Output of a DFT surrogate (not calculations):

ML-r²SCAN with HSE06 band edges run on trichromium silicide on top of AlGaN2(0001) (remark: this method failed a lab check) finished: electron barrier height = 1.32 eV
ML-r²SCAN with HSE06 band edges run on Ti3Pt on top of cadmium selenide (0001) (remark: this method failed a lab check) finished: electron barrier height = -0.52 eV
ML-r²SCAN with HSE06 band edges run on Zr2Pd on top of β-Ga2O3(001) (remark: this method failed a lab check) finished: electron barrier height = -0.06 eV
ML-r²SCAN with HSE06 band edges run on copper diselenide on top of gallium nitride (0001) (remark: this method failed a lab check) finished: electron barrier height = 0.48 eV
ML-r²SCAN with HSE06 band edges run on YIn3 on top of InGaP2(001) (remark: this method failed a lab check) finished: electron barrier height = 0.51 eV
ML-r²SCAN with HSE06 band edges run on IrSn on top of AlGaN2(000-1) (remark: this method failed a lab check) finished: electron barrier height = 2.51 eV
ML-r²SCAN with HSE06 band edges run on iridium monosilicide on top of zinc oxide (0001) (remark: this method failed a lab check) finished: electron barrier height = -0.50 eV
ML-r²SCAN with HSE06 band edges run on YGa6 on AlGaN2(000-1) (remark: this method failed a lab check) finished: electron barrier height = 1.82 eV
ML-r²SCAN with HSE06 band edges run on Hf3Rh5 on top of aluminum arsenide (001) (remark: this method failed a lab check) finished: electron barrier height = 0.85 eV
ML-r²SCAN with HSE06 band edges run on ScGe on AlN(0001) (remark: this method failed a lab check) finished: electron barrier height = 2.25 eV
ML-r²SCAN with HSE06 band edges run on Mo8P5 on top of silicon(001), with segregated Te (remark: this method failed a lab check) finished: electron barrier height = 0.46 eV
ML-r²SCAN with HSE06 band edges run on Pd5B2 on top of beryllium telluride (001) (remark: this method failed a lab check) finished: electron barrier height = 1.84 eV
ML-r²SCAN with HSE06 band edges run on MgIn on top of zinc oxide (0001) (remark: this method failed a lab check) finished: electron barrier height = -0.26 eV
ML-r²SCAN with HSE06 band edges run on Mg2La on AlGaN2(10-10) (remark: this method failed a lab check) finished: electron barrier height = 1.69 eV
ML-r²SCAN with HSE06 band edges run on PtSn4 on top of InAlP2(110) (remark: this method failed a lab check) finished: electron barrier height = 1.19 eV
ML-r²SCAN with HSE06 band edges run on platinum dialuminide on top of gallium arsenide (110) (remark: this method failed a lab check) finished: electron barrier height = 0.70 eV
ML-r²SCAN with HSE06 band edges run on TiNi3 on top of AlGaN2(10-10) (remark: this method failed a lab check) finished: electron barrier height = 1.88 eV
ML-r²SCAN with HSE06 band edges run on Zr2Ag on top of F-terminated diamond(111) (remark: this method failed a lab check) finished: electron barrier height = 0.54 eV
ML-r²SCAN with HSE06 band edges run on PdGa5 on top of gallium nitride (000-1) (remark: this method failed a lab check) finished: electron barrier height = 1.11 eV
ML-r²SCAN with HSE06 band edges run on Ti2Pd3 on top of AlGaAs2(110) (remark: this method failed a lab check) finished: electron barrier height = 0.83 eV
ML-r²SCAN with HSE06 band edges run on Mo3Ga on top of AlGaN2(0001) (remark: this method failed a lab check) finished: electron barrier height = 1.54 eV
ML-r²SCAN with HSE06 band edges run on niobium monoxide on top of InAlAs2(001) (remark: this method failed a lab check) finished: electron barrier height = 0.64 eV
ML-r²SCAN with HSE06 band edges run on VIr3 on top of silicon(001), with segregated B (remark: this method failed a lab check) finished: electron barrier height = 0.69 eV
ML-r²SCAN with HSE06 band edges run on LaGa2 on top of AlGaN2(0001) (remark: this method failed a lab check) finished: electron barrier height = 1.08 eV